Estimates from a network trained on simulations:

ML-r²SCAN run on SrCa3Si2 [P21/m] finished: ε_ionic = 12.6
ML-r2SCAN+rVV10 run on CoAl (100) on a V (100) substrate finished: junction contact potential = 0.51 eV
ML-r²SCAN run on orthorhombic Ni12CoB5 [Immm, #71] finished: σ_abs/V for a small spherical nanoparticle in water at λ = 700–1350 nm = 3.79 μm²/μm³
ML-r2SCAN shifted to the HSE06 gap run on trigonal Sr5Ta2Tl2O13 [P-3m1, #164] finished: direct absorption edge (α = 10 μm⁻¹) = 4.36 eV
ML-r²SCAN run on tetragonal Mn2FeGeSe4 [I-42m, #121] finished: hole mass parallel to the c-axis = 2.80 m₀
ML-r²SCAN run on tetragonal Ni4C5 [I-42d, #122] finished: DOS(E_F) = 0.372 per eV per atom
ML-r²SCAN run on rhombohedral Rh3S8 [R-3, #148] finished: modulus of elasticity in tension = 168 GPa
ML-r2SCAN+rVV10 shifted to the HSE06 gap run on orthorhombic ScAgBi2S5 [Cmc2_1, #36] finished: long-wavelength refractive index = 2.99